{"formula": "Au₅Zn₃", "sg": "P4/mmm", "xc": "ML-DFT (r2SCAN)", "elastic constant (C44) [GPa]": 38.8}
{"formula": "SnOS", "sg": "R32", "xc": "ML-r²SCAN+rVV10 shifted to the HSE06 gap", "direct absorption at 589 nm [per μm]": 0.1}
{"formula": "Rb2PbHgI6", "sg": "P1", "xc": "ML-r²SCAN + SOC", "valence spin splitting coefficient α [eV Å]": 0.2284}
{"formula": "CoAl", "sg": "P4/mbm", "case": "neutral Co vacancy, Co-rich", "xc": "ML-DFT (r2SCAN)", "change of net moment [μB]": 1.04}
{"formula": "RhIr₂B₂", "sg": "P2₁/m", "xc": "ML-DFT (r2SCAN)", "interband ε2 (5 eV)": 10.7}
{"formula": "Pb₁₉Ti₆RuO₁₄I₃₆", "sg": "P3", "xc": "ML-DFT (r2SCAN)", "volume [Å³ per atom]": 33.0}
{"formula": "Zr₄PdSnC₂", "sg": "Pmm2", "xc": "ML-DFT (r2SCAN)", "lowest plasma frequency [eV]": 1.78}
{"formula": "Ca3U2Be3N8", "sg": "P2/c", "xc": "ML-DFT (r2SCAN)", "formation energy with spin-orbit coupling [eV/atom]": -1.41}